Predictions of a model fitted to DFT for materials that may not exist (not first-principles results)

Compound	Space group	Case	Functional	Remark	Result
Sc2HfZr3O6	P63/mmc	(10-18) surface	ML-r2SCAN	-	work function 3.24 eV
NaY2SF5	P3m1	(01-12) surface	ML-r2SCAN	-	surface energy 0.57 J/m2
(0 1 -1)-oriented NbLi₁₉Sb₄Te₄Se₂ surface	P-1	from the bulk band edges	ML-r2SCAN+rVV10	-	ionization energy 3.65 eV
Fm-3m RbF(100) on P41212 SiO2(001)	-	-	ML-r2SCAN+rVV10 with HSE06 band edges	-	valence offset (film less substrate) 0.91 eV
BaGe₀.₅Hf₀.₅O₃/LaLu₀.₅Sc₀.₅O₃ heterostructure on a (001) SrSnO₃ substrate	-	-	an ML model of a dielectric-dependent hybrid+SOC	this method failed a lab check	hole barrier from the first layer into the second -0.64 eV
BrIn₂Te₃Cl	R-3m	-	ML-r2SCAN	-	hole mass 0.65 m_e
(1 1 0)-oriented intermetallic V₃PdAu surface	I4mm	-	ML-PBEsol	-	work function 4.64 eV
amorphous TiO₂-WO₃ (molar ratio 84:16)	-	-	ML-r2SCAN+rVV10	a learned potential made the glass	formation energy -3.07 eV/atom